Estimates from a network trained on simulations for known or invented materials (not calculations):

When amorphous Te41Se40Ge19 is calculated with ML-r2SCAN (remark: a learned potential made the glass), the static dielectric constant is 15.6.
We ran ML-r2SCAN on amorphous Si56Mg27B10Ca7 oxynitride with 23% N (remark: a learned potential made the glass) and found that its static dielectric constant is 7.24.
We ran ML-r2SCAN on amorphous Al2O3-TiO2-P2O5 (molar ratio 38.9:47.3:13.7) (remark: a learned potential made the glass) and found that its static dielectric constant is 10.7.
We ran ML-r2SCAN on amorphous Al37Y30Ga28Ti5 oxide (remark: a learned potential made the glass) and found that its static dielectric constant is 13.0.
We ran ML-r2SCAN on amorphous Zn81Sn14Al5 oxide (remark: a learned potential made the glass) and found that its static dielectric constant is 13.0.
When amorphous ZrO2-TiO2-SiO2 (32 mol% TiO2 and 19 mol% SiO2, balance ZrO2) is calculated with ML-r2SCAN (remark: a learned potential made the glass), the static dielectric constant is 19.1.
We ran ML-r2SCAN on amorphous Si0.69La0.31O0.74N0.74 (remark: a learned potential made the glass) and found that its static dielectric constant is 13.5.
When amorphous Ta2O5-TeO2-HfO2 (molar ratio 50.4:36.1:13.5) is calculated with ML-r2SCAN (remark: a learned potential made the glass), the static dielectric constant is 19.2.
When amorphous K0.38Y0.28Al0.22Na0.12O0.73N0.18 is calculated with ML-r2SCAN (remark: a learned potential made the glass), the static dielectric constant is 12.3.
We ran ML-r2SCAN on amorphous SiO2-PbO-MgO (molar ratio 37:38:25) (remark: a learned potential made the glass) and found that its static dielectric constant is 12.0.
When amorphous SiO2-P2O5-HfO2 (molar ratio 73.3:11.1:15.6) is calculated with ML-r2SCAN (remark: a learned potential made the glass), the static dielectric constant is 4.91.
We ran ML-r2SCAN on amorphous Al2O3-SiO2-TiO2 (molar ratio 56.2:29.7:14.1) (remark: a learned potential made the glass) and found that its static dielectric constant is 8.4.
When amorphous Ga32Sb31Sn21Co16 oxide is calculated with ML-r2SCAN (remark: a learned potential made the glass), the static dielectric constant is 13.3.
We ran ML-r2SCAN on amorphous Al85Ca15 oxynitride with 15% N (remark: a learned potential made the glass) and found that its static dielectric constant is 9.4.
We ran ML-r2SCAN on amorphous Se37Te34Ge29 (remark: a learned potential made the glass) and found that its static dielectric constant is 14.5.
When amorphous La22Sb10Zr46Se22 is calculated with ML-r2SCAN (remark: a learned potential made the glass), the static dielectric constant is 20.1.
When amorphous Al2O3-B2O3-SiO2-BaO (molar ratio 24.4:23.7:40:11.9) is calculated with ML-r2SCAN (remark: a learned potential made the glass), the static dielectric constant is 5.72.
We ran ML-r2SCAN on amorphous In2O3-ZnO-SnO2 (32.7 mol% SnO2 and 30.7 mol% In2O3, balance ZnO) (remark: a learned potential made the glass) and found that its static dielectric constant is 15.4.
When amorphous SiO2-TiO2-Al2O3 (molar ratio 66.3:23.2:10.5) is calculated with ML-r2SCAN (remark: a learned potential made the glass), the static dielectric constant is 6.01.
When amorphous Ta2O5-GeO2-MgO-ZnO (molar ratio 29.9:45.5:13:11.7) is calculated with ML-r2SCAN (remark: a learned potential made the glass), the static dielectric constant is 12.7.
When amorphous Ta90Ni10 oxide is calculated with ML-r2SCAN (remark: a learned potential made the glass), the static dielectric constant is 18.9.
When amorphous SiO2-Al2O3-P2O5 (molar ratio 93.6:3.2:3.2) is calculated with ML-r2SCAN (remark: a learned potential made the glass), the static dielectric constant is 3.91.
We ran ML-r2SCAN on amorphous ZrO2-TiO2-Nb2O5 (molar ratio 51.4:39.3:9.3) (remark: a learned potential made the glass) and found that its static dielectric constant is 25.7.
When amorphous La51Ba26Ni23 oxide is calculated with ML-r2SCAN (remark: a learned potential made the glass), the static dielectric constant is 20.3.
We ran ML-r2SCAN on amorphous Ta62Te38 (remark: a learned potential made the glass) and found that its static dielectric constant is 19.9.
We ran ML-r2SCAN on amorphous HfO2-Y2O3-Al2O3 (molar ratio 80.2:13.8:6) (remark: a learned potential made the glass) and found that its static dielectric constant is 18.3.
We ran ML-r2SCAN on amorphous Al2O3-MgO-P2O5 (molar ratio 62:34.7:3.3) (remark: a learned potential made the glass) and found that its static dielectric constant is 8.3.
We ran ML-r2SCAN on amorphous SiO2-Y2O3-Al2O3 (molar ratio 83:12.9:4.1) (remark: a learned potential made the glass) and found that its static dielectric constant is 6.65.
We ran ML-r2SCAN on amorphous Si0.54B0.41Ti0.05O0.97N0.55 (remark: a learned potential made the glass) and found that its static dielectric constant is 5.31.
When amorphous Ge62Ir23S15 oxide is calculated with ML-r2SCAN (remark: a learned potential made the glass), the static dielectric constant is 7.08.
We ran ML-r2SCAN on amorphous In61Zn31W8 oxide (remark: a learned potential made the glass) and found that its static dielectric constant is 16.7.
We ran ML-r2SCAN on amorphous Zr40Hf36La24 oxynitride with 14% N (remark: a learned potential made the glass) and found that its static dielectric constant is 23.8.